Estimates, from a fitted model

compound | ML-estimated band gap [eV]
CeHoS₃: 1.31
Zn₀.₉Mg₀.₁N₂: 3.26
Ba4OCl5.4H0.6: 5.91
H₅PbC₂SO₀.₀₃N₅.₉₇Cl: 3.20
BiSBr₀.₄₃Cl₀.₅₇: 1.85
CuAsO: 1.40
Ni2PbO4: 1.42
Ca₃CoIrO₆: 0.71
CsTaWS₆: 1.66
Li₀.₀₆VI₃Ag₁.₉₄O₁₁: 2.40
Cc Li₆AsS₄.₉Se₀.₁I: 2.55
P0.1Si0.9: 1.10
P4mm Sr₀.₄Ca₀.₆TiO₃: 3.39
LaAs₀.₇P₀.₃O₄: 5.81
YbF₂: 2.92
Ca₀.₁Ba₁.₉HfF₈: 8.91
K₄ZrS₄: 3.27
P3₂21 Si₀.₆Ge₀.₄O₂: 7.31
LiBiSe₂: 0.21
CdInPSe: 1.41
Ag2CuAsSe4: 0.78
Ca₂LuIrO₆: 0.66
Ag₂SiCdTe₄: 1.43
K0.05Na0.95OsO3: 0.05
GaBr: 2.52
KSnPO₅: 4.90
La₄Ge₃Se₆O₆: 2.46
La₃CrGaS₇: 1.45
Pr₂Pb₄O₁₁: 1.92
V₀.₁Ti₀.₉O₂: 2.80
Ag₂SnWSe₅: 1.21
Ba₃La₂.₉Ga₀.₁Cu₆O₁₄: 1.75